Output of a DFT surrogate for real and hypothetical materials.

a-Hf$_{0.64}$Mg$_{0.36}$O$_{1.34}$N$_{0.2}$ | ML-r²SCAN with HSE06's shift (remark: a learned potential made the glass; this method failed a lab check) | predicted E$_{g}$ (Tauc) 4.36 eV
LaCuOSe (101)/t-ZrO$_{2}$ (001) heterostructure | ML-r²SCAN+rVV10 with HSE06 band edges | valence band discontinuity ΔE$_{v}$ (positive if higher in LaCuOSe) 3.83 eV
CoSi (111) covered by MnTe (10$\bar{1}$2) | ML-r²SCAN+rVV10 (remark: this method failed a lab check) | separation work 2.04 J/m²
TbMg (110)/BeSe (110) stack | ML-r²SCAN+rVV10 with HSE06 band edges (remark: this method failed a lab check; 4f levels left out) | electron injection barrier 0.98 eV
Mg$_{31}$ZnS$_{32}$ (Pm$\bar{3}$m, #221) | ML-DFT (r2SCAN) | ε$_{elec}$ from r2SCAN 4.96
Al$_{2}$GeO$_{5}$ (Pnma, #62) | ML-DFT (r2SCAN) (remark: without LO-TO splitting) | ω$_{max}$(Γ) 1017 1/cm
CuMg$_{2}$ScSe$_{4}$ (I$\bar{4}$2m, #121) | ML-DFT (r2SCAN) | bulk modulus B 55 GPa
LiMgAl$_{6}$ (Fm$\bar{3}$m, #225), (110) face | ML-DFT (r2SCAN) | *OH adsorption energy ΔE from r2SCAN -1.57 eV
BaMn7V8F32 (P-1) | ML-r²SCAN+U | effective mass of a hole (m*$_{h}$) 25.0 m₀
interface of SrZrO$_{3}$ with BaZr$_{x}$Ti$_{1-x}$O$_{3}$ (x = 0.5) on a (001) BaTiO$_{3}$ substrate | an ML model of a dielectric-dependent hybrid+SOC (remark: this method failed a lab check) | valence band discontinuity ΔE$_{v}$ (positive if higher in SrZrO$_{3}$) -0.37 eV
crystalline TaZrN2 on amorphous Al2O3 | ML-DFT (r2SCAN) (remark: a learned potential made the glass) | unrelaxed work of adhesion 1.06 J/m²
amorphous Sb8Ge3S50Se39 | an ML model of a learned potential | volumetric mass density 3.29 g/cm3
amorphous C87Sc13 oxynitride with 11% N | ML-DFT (r2SCAN) (remark: a learned potential made the glass) | per-atom formation energy -2.33 eV atom⁻¹
C$_{6}$H$_{12}$ClScInO$_{5}$ (Cc, #9) | ML-hybrid DFT (HSE06) | predicted electronic band gap 5.44 eV
Sr$_{5}$Cu$_{2}$O$_{8}$ (I4/mmm, #139) | ML-hybrid DFT (HSE06) | high-frequency dielectric constant ε$_{∞}$ 4.18
MgCd$_{3}$S$_{4}$ (I$\bar{4}$2m, #121) | ML-hybrid DFT (HSE06) | high-frequency dielectric constant ε$_{∞}$ 4.76
Rh$_{5}$Pt (Cmmm, #65) | ML-DFT (PBEsol) | intrinsic resistivity at 300 K 7.3 μΩ cm
amorphous Sb15Ge6Se44Te35 | ML-r²SCAN with HSE06's shift (remark: a learned potential made the glass; this method failed a lab check) | predicted E$_{g}$ (Tauc) 0.88 eV
a-(Al$_{2}$O$_{3}$)$_{0.562}$(MgO)$_{0.438}$ | ML-r²SCAN+rVV10 (remark: a learned potential made the glass) | energy of formation ΔE$_{f}$ -3.16 eV atom⁻¹
CaN5Ga2 (Immm) | ML-DFT (r2SCAN) | shear modulus of elasticity 39.8 GPa
a-Si$_{0.58}$Ba$_{0.31}$B$_{0.11}$O$_{0.87}$N$_{0.51}$ | ML-r²SCAN with HSE06's shift (remark: a learned potential made the glass; this method failed a lab check) | predicted E$_{g}$ (Tauc) 4.73 eV
HoTl (110)/CaGeN$_{2}$ (101) stack | ML-r²SCAN+rVV10 with HSE06 band edges (remark: this method failed a lab check; 4f levels left out) | electron injection barrier 1.60 eV
SbTe$_{2}$PIBr (R$\bar{3}$, #148) | ML-r²SCAN+rVV10 | formation energy per atom -0.16 eV atom⁻¹
K$_{3}$Ca$_{2}$SbS$_{6}$ (C2/m, #12) | ML-DFT (r2SCAN) | effective mass of a hole (m*$_{h}$) 2.05 m₀
ScOs$_{2}$ (Cmmm, #65), (010) face | an ML model of the study of adsorption in HSE06 (starting from r²SCAN's structures) | E$_{ads}$ of CO (HSE06) -2.68 eV
La$_{2}$Pd (I4/mcm, #140) | ML-r²SCAN+rVV10 | formation energy per atom -0.53 eV atom⁻¹
ZnBeIn$_{4}$S$_{8}$ (F$\bar{4}$3m, #216), calculated at 300 K | ML-DFT (r2SCAN) | phonon thermal conductivity of the isotopically pure crystal 5.3 W/m-K
MgZnTe$_{2}$ (P6$_{3}$22, #182) | ML-DFT (r2SCAN) | ε$_{elec}$ from r2SCAN 7.85
amorphous zirconium hafnium lanthanum oxide (Hf/(Zr+Hf+La) = 0.38, La/(Zr+Hf+La) = 0.05) | ML-r²SCAN+rVV10 (remark: a learned potential made the glass) | energy of formation ΔE$_{f}$ -3.70 eV atom⁻¹
TiN (001)–MgAl$_{2}$O$_{4}$ (001) interface | ML-r²SCAN+rVV10 (remark: this method failed a lab check) | ideal work of separation (W$_{sep}$) 1.03 J/m²
Fe$_{6}$Sn$_{2}$B (P$\bar{6}$2m, #189) | ML-DFT (PBEsol) | intrinsic resistivity at 300 K 27.7 μΩ cm
monolayer ZrS3 on Ag(100) | ML-r²SCAN+rVV10 | rigid work of separation 0.77 J/m²